crystal; symmetry; system; method; remark; result
Pd9GaSn2; P4/mmm; (001) surface; ML-r2SCAN meta-GGA; -; surface energy 1.4 J/m2
monoclinic stannum indium sulfide; Pc, #7; -; ML-r2SCAN meta-GGA; -; hole mass 2.3 m_e
orthorhombic Hf₃V₂Si₆ (hafnium vanadium silicide); Pmmn, #59; (011) surface; ML-RPBE; -; adsorption energy of H by RPBE -0.6 eV
monoclinic antimony; C2/m, #12; isolated Mo impurity; ML-r2SCAN+rVV10; -; heat of solution from its element 1.9 eV
CdS0.3125Se0.625Te0.0625/AlAs on GaSb(001); -; -; ML-HSE06+SOC; this method failed a lab check; hole barrier from the first layer into the second -0.7 eV
tetragonal AlReSi₅Pd₉Ru; I4mm, #107; -; ML-r2SCAN meta-GGA; -; shear modulus 71 GPa
monoclinic Cs₂Al₂O(AsO₄)₂(201̄) surface; P2₁, #4; from the bulk band edges; ML-HSE06 hybrid DFT; -; ionization potential 8.0 eV
orthorhombic B₃Sb₂Se(101) surface; Immm, #71; -; ML-r2SCAN+rVV10; -; work function 4.8 eV
orthorhombic BaErCuS₃ (barium erbium copper sulfide); Cmcm, #63; -; ML-r2SCAN meta-GGA; -; hole mass 1.0 m_e
monoclinic NaLiThS₃ (sodium lithium thorium sulfide); P2₁/m, #11; neutral V_Li, in the lithium-rich limit; ML-r2SCAN+rVV10; -; formation energy 3.7 eV
trigonal intermetallic Sc₃Au₂In(101̄0) surface; P3̄m1, #164; -; ML-r2SCAN meta-GGA; -; work function 3.6 eV
orthorhombic H₁₆C₁₈SN₄O; Pnnm, #58; -; ML-HSE06 hybrid DFT; -; electronic permittivity 2.9